Estimated by a model fitted to DFT

Compound & Space group & Case & Theory & Remark & Result \\
\hline
monoclinic ZrO2 & P21/c & Ba on Zr's site next to Li on Zr's site & ML-HSE06 & shallow levels aren't counted & E(1-/3-) - E_VBM 1.92 eV \\
wurtzite GaN & P63mc & P on N's site next to interstitial Cl & ML-estimated HSE06 & - & Eb for Fermi level at the valence band maximum (positive = bound) 0.37 eV \\
cubic SiC & F-43m, cubic & diffusion of Si-site Sn via Si vacancies, 3C, q=+4 & ML-estimated r²SCAN & - & migration barrier 5.51 eV \\
rhombohedral LaAlO3 & R-3c, rhombohedral & N hopping between interstitial positions, rhombohedral, q=+1 & ML-HSE06 & - & migration barrier 1.82 eV \\
polar orthorhombic HfO2 & Pca2_1, orthorhombic & Sr-B pair (SrHf–BHf) & estimated HSE06 & - & Eb for B_Hf^1- + Sr_Hf^2- → (B_Hf–Sr_Hf)^3- (positive = bound) 0.55 eV \\
tetragonal SnO2 & P4_2/mnm, tetragonal & Y hopping between interstitial positions, rutile, q=+3 & ML-estimated HSE06 & - & migration barrier 0.89 eV \\
Si3N4 & P63/m & Pd migration by the interstitial mechanism, β-phase, charge +1 & ML-HSE06 & - & migration barrier 0.36 eV \\
sapphire (Al2O3) & - & Na-N pair (Na_i–N_i) & surrogate HSE06 & shallow levels aren't counted & E(4+/3+) - E_VBM 0.03 eV \\
ZnO & - & Li-I pair (LiZn–IO) & surrogate HSE06 & - & Eb for Fermi level at the valence band maximum (positive = bound) 2.39 eV \\
bixbyite Y2O3 & - & Fe-Zn pair (Fe_i–Zn_Y) & surrogate HSE06 & - & Eb for Fermi level in the middle of the gap (positive = bound) 1.03 eV \\
α-SnO & - & interstitial vanadium atom next to a Si atom occupying a Sn lattice site & surrogate HSE06 & shallow levels aren't counted & E(3+/2+) - E_VBM 0.45 eV \\
2H-MoS2 & P6_3/mmc, hexagonal & Si-Se pair (SiS–SeS) & ML-predicted HSE06 & - & Eb for neutral defects (positive = bound) 0.07 eV \\
α-quartz SiO2 & - & F-S pair (F_i–S_O) & ML-HSE06 & - & Eb for S_O^0 + F_i^1- → (S_O–F_i)^1- (positive = bound) 0.57 eV \\
Si & - & diffusion of Si-site Pt via Si vacancies, q=0 & surrogate r²SCAN & - & migration barrier 1.4 eV \\
h-BN & - & Zr-Br pair (ZrB–BrN) & ML-estimated HSE06 & shallow levels aren't counted & E(0/1-) - E_VBM 4.59 eV \\
antiferrodistortive SrTiO3 & - & C-Y pair (C_i–Y_Sr) & surrogate HSE06 & - & Eb for neutral defects (positive = bound) 0.63 eV \\
monoclinic InGaZnO4 & P2/m, monoclinic & Re-Mg pair (ReGa–MgZn), an ordered alloy & ML-HSE06 & shallow levels aren't counted & E(3+/2+) - E_VBM 1.74 eV \\
CaF2 & Fm-3m & Mg on Ca's site next to S on F's site & ML-HSE06 & shallow levels aren't counted & E(4+/3+) - E_VBM 0.73 eV \\
tetragonal ordered In0.5Ga0.5As & P-4m2, tetragonal & F hopping between interstitial positions, ordered zinc-blende, q=+1 & ML-predicted r²SCAN & - & migration barrier 1.05 eV \\
cubic Sc2O3 & Ia-3, cubic & Mg-C pair (MgSc–CO) & ML-HSE06 & - & Eb for neutral defects (positive = bound) 3.03 eV \\
Ge & - & Ni-B pair (Ni_i–B_Ge) & estimated HSE06 & - & Eb for Fermi level in the middle of the gap (positive = bound) 0.18 eV \\
hexagonal WSe2 & P6_3/mmc, hexagonal & Si hopping between interstitial positions, bulk 2H, q=+2 & estimated r²SCAN & - & migration barrier 1.26 eV \\
beta-Ga2O3 & C2/m, monoclinic & Ga-Mo pair (Ga_i–Mo_Ga) & ML-HSE06 & shallow levels aren't counted & E(2+/1+) - E_VBM 3.64 eV \\
rutile GeO2 & P42/mnm & vacancy of Ge next to interstitial Co & ML-predicted HSE06 & - & Eb for V_Ge^3- + Co_i^2+ → (V_Ge–Co_i)^1- (positive = bound) 5.31 eV \\